| crystal | space group | case | functional | result |
|---|---|---|---|---|
| La₂OS₂ | Ibam | - | ML-DFT-r2SCAN | minimum lattice thermal conductivity 0.682 W/(m K) |
| Ca₃Sc₃Pd₄ | Amm2 | - | ML-DFT-r2SCAN | permittivity at 633 nm (ε1) -6.3 |
| Ba₇Pt(BO₃)₆ | R3̄ | T = 300 K | ML-DFT-r2SCAN | median speed (heat carriers) 2.16 km/s |
| K₃Sc₃SnS₈ | R3̄m | - | ML-r²SCAN+rVV10 | cohesive energy with spin-orbit coupling 4.61 eV/atom |